Estimates from a network trained on simulations for possibly hypothetical materials (not simulated directly)

With ML-r2SCAN with HSE06's shift, we obtain for amorphous Ge$_{0.49}$Zr$_{0.45}$Al$_{0.06}$O$_{1.97}$ (remark: a learned potential made the glass; this method failed a lab check) an index of refraction at 633 nm of 1.928.